Estimates for ideal, clean interfaces

Task: estimate the ML-estimated r²SCAN+rVV10 result for the TaB₂(0001)/LiO(101̄2) interface (remark: this method failed a lab check: work of separation).
Answer: ideal work of separation 7.3 J m⁻²

Task: estimate the ML-estimated r²SCAN+rVV10 result for the NbO(100)/PdTe(101̄0) interface.
Answer: ideal work of separation 2.6 J m⁻²